Values estimated by a neural network for possibly hypothetical materials (not simulated directly).

ZnSc2S4 [Fd-3m]
functional: ML-r2SCAN+U
zero-point energy: 41.4 meV/atom

Sr5Te6Se9 [Cmce]
functional: ML-r2SCAN+rVV10
zero-point energy: 20.2 meV/atom

ZnBe3O4 [P-43m]
functional: ML-r2SCAN meta-GGA
zero-point energy: 100 meV/atom

In5As4P [C2]
functional: ML-r2SCAN meta-GGA
zero-point energy: 29.4 meV/atom

Pd7Ge3 [C2/m]
functional: ML-r2SCAN meta-GGA
zero-point energy: 25.0 meV/atom

AlInBaTe4 [P4/nbm]
functional: ML-r2SCAN+rVV10
zero-point energy: 22.6 meV/atom

Ga5Ti2 [P4/mbm]
functional: ML-r2SCAN meta-GGA
zero-point energy: 32.7 meV/atom

Mo2LaLiO8 [C2/c]
functional: ML-r2SCAN meta-GGA
zero-point energy: 69.7 meV/atom

KCe2ZrNbO9 [Pna21]
functional: ML-r2SCAN meta-GGA
zero-point energy: 59.2 meV/atom

KXeF7 [P213]
functional: ML-r2SCAN meta-GGA
zero-point energy: 46.1 meV/atom

Gd2NCl3 [Pbcn]
functional: ML-r2SCAN meta-GGA
zero-point energy: 37.0 meV/atom

BaCdZn2Se4 [I-42m]
functional: ML-r2SCAN+rVV10
zero-point energy: 23.3 meV/atom

Bi2Ni4Zr2HfSb2 [I-42m]
functional: ML-r2SCAN meta-GGA
zero-point energy: 29.6 meV/atom

Au3Ti12Mg3S28 [Fm-3]
functional: ML-r2SCAN meta-GGA
zero-point energy: 41.9 meV/atom

PdSiOS2 [C2/m]
functional: ML-r2SCAN+rVV10
zero-point energy: 63.0 meV/atom

BaOCNI [Pnma]
functional: ML-r2SCAN meta-GGA
zero-point energy: 74.1 meV/atom

Zn2TeO5 [P21]
functional: ML-r2SCAN meta-GGA
zero-point energy: 67.2 meV/atom

Mo2CaRaO8 [I-4m2]
functional: ML-r2SCAN meta-GGA
zero-point energy: 64.2 meV/atom

Al2BaO4 [P63]
functional: ML-r2SCAN meta-GGA
zero-point energy: 77 meV/atom

BiCr4S2 [Cmcm]
functional: ML-r2SCAN meta-GGA
zero-point energy: 35.6 meV/atom

LaNi2B2Bi [P63/mmc]
functional: ML-r2SCAN meta-GGA
zero-point energy: 46.5 meV/atom

NiVAl2O3F7 [C2/c]
functional: ML-r2SCAN meta-GGA
zero-point energy: 71.1 meV/atom

AlCdLa3S7 [P63]
functional: ML-r2SCAN meta-GGA
zero-point energy: 35.7 meV/atom

Ba3ZnO4 [Cm]
functional: ML-r2SCAN meta-GGA
zero-point energy: 39.1 meV/atom